Properties predicted by machine learning for known or invented materials (not simulated directly).

MgAg2ZrF8 (space group I-4); ML-r²SCAN; energy separation between the two highest valence bands: 0.010 eV
Ba4LuSbO8 (space group Cmmm); ML-r²SCAN; energy separation between the two highest valence bands: 0.010 eV
Cs5RbBr6 (space group C2/m); ML-r2SCAN+rVV10; energy separation between the two highest valence bands: 0.000 eV
WS2Br2 (space group Cc); ML-r2SCAN+rVV10; energy separation between the two highest valence bands: 0.065 eV
RbLuPo2 (space group P6_3/mmc); ML-r2SCAN+rVV10; energy separation between the two highest valence bands: 0.000 eV
Rb2H2C2Se3O10 (space group C2/m); ML-r2SCAN+rVV10; energy separation between the two highest valence bands: 0.007 eV
Tl2HgS2 (space group P-1); ML-r²SCAN; energy separation between the two highest valence bands: 0.224 eV
Sr2ThSi2O8 (space group R-3m); ML-r2SCAN+rVV10; energy separation between the two highest valence bands: 0.025 eV